# Machine-learning estimates for known or invented materials

We ran ML-r²SCAN+rVV10 on amorphous Al0.8Li0.14Ti0.06O1.39 (remark: a learned potential made the glass) and found that its average cation CN is 4.50.
We ran ML-r²SCAN+rVV10 on amorphous B0.61Si0.21Na0.11Zn0.07O1.46 (remark: a learned potential made the glass) and found that its average cation CN is 3.65.
We ran ML-r²SCAN+rVV10 on amorphous HfGaOxNy (Hf:Ga = 79:21, O:N = 85:15) (remark: a learned potential made the glass) and found that its average cation CN is 5.89.
When amorphous Ti0.81Hf0.1Zn0.09O1.91 is calculated with ML-r²SCAN+rVV10 (remark: a learned potential made the glass), the average cation CN is 5.68.
We ran ML-r²SCAN+rVV10 on amorphous Zr50La41Sr9 oxide (remark: a learned potential made the glass) and found that its average cation CN is 6.52.
When amorphous Al70B17La13 oxynitride with 38% N is calculated with ML-r²SCAN+rVV10 (remark: a learned potential made the glass), the average cation CN is 4.36.
When amorphous Zr0.36La0.3Al0.17Ta0.17O1.85 is calculated with ML-r²SCAN+rVV10 (remark: a learned potential made the glass), the average cation CN is 6.26.
When SiO2–B2O3–SrO glass (74.6 mol% SiO2, 13 mol% B2O3, 12.4 mol% SrO) is calculated with ML-r²SCAN+rVV10 (remark: a learned potential made the glass), the average cation CN is 4.05.
When amorphous Hf58Ta21La13Al8 oxide is calculated with ML-r²SCAN+rVV10 (remark: a learned potential made the glass), the average cation CN is 6.29.
We ran ML-r²SCAN+rVV10 on amorphous La39B37Al24 oxide (remark: a learned potential made the glass) and found that its average cation CN is 5.14.
We ran ML-r²SCAN+rVV10 on amorphous Hf78Cu22 oxynitride with 15% N (remark: a learned potential made the glass) and found that its average cation CN is 5.91.
We ran ML-r²SCAN+rVV10 on amorphous In72Zn23Ge5 oxide (remark: a learned potential made the glass) and found that its average cation CN is 5.26.
We ran ML-r²SCAN+rVV10 on amorphous Ti0.92Sc0.08O1.96 (remark: a learned potential made the glass) and found that its average cation CN is 5.72.
We ran ML-r²SCAN+rVV10 on amorphous Sn0.68W0.2Ga0.12O2.14 (remark: a learned potential made the glass) and found that its average cation CN is 5.60.
When amorphous Zr86Ta14 oxide is calculated with ML-r²SCAN+rVV10 (remark: a learned potential made the glass), the average cation CN is 6.50.
When amorphous Ni oxynitride with 25% N is calculated with ML-r²SCAN+rVV10 (remark: a learned potential made the glass), the average cation CN is 4.64.